Crystal, Space group, Functional, C11 [GPa]
Mg2Rh4GaSi, P4/mmm, ML-DFT (r2SCAN), 319
V₂P₄S₁₃, P1̄, ML-r2SCAN+rVV10, 45
Sc₄Rh₂NiAu, R3̄m, ML-DFT (r2SCAN), 187
Ca₅Sc, P4/mmm, ML-DFT (r2SCAN), 34
RhSeF, P3m1, ML-r2SCAN+rVV10, 174
ordered TiSn₁.₅Si₀.₅, Pmma, ML-DFT (r2SCAN), 174
BaLa₄Mn₅O₁₅, C2/m, ML-r2SCAN+U, 283
Ga2SiNi8PAu2, I4/mmm, ML-DFT (r2SCAN), 274
Y2TaMo3, R-3m, ML-DFT (r2SCAN), 204
SrNdCu4, C2/m, ML-DFT (r2SCAN), 84
Sr2AuF, R3m, ML-DFT (r2SCAN), 60
Ba₂MoPdW, Immm, ML-DFT (r2SCAN), 98